Estimated by a model fitted to DFT

[ML-estimated r²SCAN+rVV10] orthorhombic SrSn(001) on a zircon-type YVO4(110) substrate (remark: this method failed a lab check: work of separation): work per unit area to separate the interface into two free surfaces = 0.65 J m-2
[ML-estimated r²SCAN+rVV10] Pnnm FeAs2(101) on Fm-3m SrS(100): work per unit area to separate the interface into two free surfaces = 0.76 J m-2
[ML-estimated r²SCAN+rVV10] P63/mmc Mo2GaC(10-10) on R-3 ZnTiO3(10-14) (remark: this method failed a lab check: work of separation): work per unit area to separate the interface into two free surfaces = 0.76 J m-2
[ML-estimated r²SCAN+rVV10] La(111) on NaTaO3(120) (orthorhombic perovskite structure) (remark: this method failed a lab check: a work of adhesion's change between two substrates): reversible work per unit area to separate the interface into two free surfaces = 1.71 J m-2